Predictions of a model fitted to DFT for materials that may not exist (not first-principles results):

Calculations on Ag3Sn on amorphous SiO2 with ML-DFT-r2SCAN (remark: a learned potential made the glass) yield a unrelaxed work of separation of 0.1 J/m².
With ML-r²SCAN+rVV10 with HSE06 band edges, we obtain for V(110) on HfSiO₄(100) an electron barrier of 2.4 eV.
Calculations on ZrO(C₂O₄) in Pnma with ML-r²SCAN+rVV10 yield a predicted band gap of 3.1 eV.
With ML-DFT-r2SCAN, we obtain for Hf₁₂Zr₃CrC₁₆ in Im3̄m a shear modulus of 187 GPa.
With ML-r²SCAN+rVV10, we obtain for SrGa₄O₇ in C2/c a mean electron effective mass of 0.4 electron masses.
Calculations on a Si_Cd center in wurtz-stannite Cu₂CdSiS₄ with ML-DFT-HSE06 (remark: further charges may be stable) yield a transition level above valence band (+1/0) of 1.0 eV.
Calculations on nickel vacancy hopping in Ta₃Ni₇W₁₄N₄ in Pm (path: the easiest) with ML-r²SCAN on a learned potential's paths yield a migration barrier of 2.3 eV.
Calculations on a N_Si center in BaSiN₂ in Pbca with ML-DD-RSH-CAM (remark: further charges may be stable) yield a transition level above valence band (+1/0) of 1.8 eV.
Calculations on ordered GeSe₀.₅S₀.₅ in R3̄m with ML-DFT-HSE06 yield a predicted band gap of 0.2 eV.
Calculations on a-Si₀.₄₅Sc₀.₃₅Ti₀.₂O₀.₉₁₂N₀.₆₀₈ with ML-DFT-r2SCAN (remark: a learned potential made the glass) yield a predicted gap with tail states of 2.2 eV.
With ML-r²SCAN+rVV10, we obtain for BiAsSO₂ in R3m (T = 300 K) an isotopically pure lattice thermal conductivity of 2.6 W/(m K).
Calculations on a-Ge₃₃S₄₃Te₂₄ with ML-r²SCAN+rVV10 (remark: a learned potential made the glass) yield a formation energy of -0.2 eV/atom.
With ML-r²SCAN+U, we obtain for the ZnPO₃ (041) surface in Cmcm (from the bulk band edges) an ionization potential of 7.1 eV.
Calculations on the interface between Ti₃Pt and ZnO(0001) with ML-DFT-r2SCAN yield an interface energy of -4.4 J/m².
Calculations on a Baᵢ center in BaGa₂O₄ in Pna2₁ with ML-r²SCAN with HSE06 band edges (remark: further charges may be stable) yield a transition level above valence band (+1/0) of 4.8 eV.
With ML-DFT-HSE06, we obtain for Na₂CdIn₄Ga₂Ag in P6/mmm a predicted band gap of 0.0 eV.
With ML-r²SCAN+U+rVV10, we obtain for Fe7Te2I10 in C2/m a mean electron effective mass of 4 electron masses.
With ML-DFT-r2SCAN, we obtain for Nb₅Mo₂C₅ in I4/mmm a bulk modulus of 286 GPa.
Calculations on Ba₉Te₄SeS₂O₂ in P2₁/c with ML-r²SCAN+rVV10 yield a bulk modulus of 38 GPa.
With ML-DFT-HSE06, we obtain for InAg₁₀As₂Se₈Cl₇ in I4̄m2 an electronic permittivity of 5.7.
Calculations on NaSn₅O₄ in R3̄m with ML-r²SCAN+rVV10 yield a bulk modulus of 47 GPa.
With ML-r²SCAN with HSE06 band edges, we obtain for a V_H center in Cs₂RhAgH₆ in P3̄m1 (in the growth regime where the defect forms most readily) (remark: further charges may be stable) a formation energy with Fermi level in mid gap of 0.9 eV.
Calculations on Zn₉Se₈ in Fm3̄m with ML-DFT-r2SCAN yield a predicted band gap of 0.0 eV.
Calculations on LaNpSb₄ in P6₃ with ML-DFT-r2SCAN yield a resistivity at 300 K of 64 μΩ cm.